Properties predicted by machine learning (not first-principles results)

- Sc8CoNi2 [C2/m], Co and Ni on each other's sites, charge: 0: ML-r2SCAN total energy change on exchanging the positions of two nearby atoms 0.06 eV
- non-crystalline Al–B–Ca–O–N (23.1 at.% Al, 11.8 at.% B, 10.4 at.% Ca, 38.9 at.% O and 15.9 at.% N): ML-r²SCAN+rVV10 (remark: a learned potential made the glass) ρ 2.79 g/cm^3